Machine-learning estimates, not calculations

[ML-r²SCAN+rVV10] Nb(111) on a Cu2S(101) substrate (remark: this method failed a lab check: work of separation): work of separation = 3.4 J/m²
[ML-r²SCAN+rVV10] PdTe2(0001) on a Nb5Si3(110) substrate: work of separation = 2.7 J/m²